{"formula": "Sc₂MgAl₉", "sg": "P4/mmm, no. 123", "xc": "ML-r2SCAN", "cohesive energy E_c [eV per atom]": 3.8}
{"formula": "Rh₂GeAs", "sg": "Pmc2₁, no. 26", "xc": "ML-r2SCAN", "cohesive energy E_c [eV per atom]": 5.0}
{"formula": "CaPdSi", "sg": "P2₁3, no. 198", "xc": "ML-r2SCAN", "cohesive energy E_c [eV per atom]": 4.4}
{"formula": "Ba₃Zn₂Al₄", "sg": "C2/m, no. 12", "xc": "ML-r2SCAN", "cohesive energy E_c [eV per atom]": 2.8}
{"formula": "CaMgTiN3", "sg": "C2/m", "xc": "ML-r2SCAN", "cohesive energy E_c [eV per atom]": 5.1}
{"formula": "Ti₁₂RhSn₃", "sg": "Pmmm, no. 47", "xc": "ML-r2SCAN", "cohesive energy E_c [eV per atom]": 4.8}
{"formula": "Ti₂₄Mn₉Be₂Co₄", "sg": "P4/mmm, no. 123", "xc": "ML-r2SCAN", "cohesive energy E_c [eV per atom]": 4.5}
{"formula": "Sc₄Cr₉", "sg": "R3̄, no. 148", "xc": "ML-r2SCAN", "cohesive energy E_c [eV per atom]": 3.6}
{"formula": "C₉H₁₆B₉RuP₂", "sg": "P4̄m2, no. 115", "xc": "ML-r2SCAN+rVV10", "cohesive energy E_c [eV per atom]": 4.9}
{"formula": "NiPSe", "sg": "P2₁/c, no. 14", "xc": "ML-r2SCAN+rVV10", "cohesive energy E_c [eV per atom]": 4.1}
{"formula": "CaSc₅Ni₃P₃Se₃", "sg": "P1, no. 1", "xc": "ML-r2SCAN", "cohesive energy E_c [eV per atom]": 5.0}
{"formula": "C₉H₁₅F₆N₃S₃PRe", "sg": "P2₁, no. 4", "xc": "ML-r2SCAN+rVV10", "cohesive energy E_c [eV per atom]": 4.4}